Surrogate-model predictions

R-3m LiPb(01-12)/Pnma PtGe(101) by ML-predicted r2SCAN+rVV10 -> work of separation W_sep 1.71 J m⁻²
Fm-3m SnTe(110) on R3c BiAlO3(11-20) by ML-predicted r2SCAN+rVV10 -> work of separation W_sep 0.73 J m⁻²
Pa-3 PdAs2(110) on I4/mmm In(101) by ML-predicted r2SCAN+rVV10 -> work of separation W_sep 1.28 J m⁻²
I4_1md NbP(103)/I4/mmm BaO2(001) by ML-predicted r2SCAN+rVV10 (remark: this method failed a lab check: work of separation) -> work of separation W_sep 0.66 J m⁻²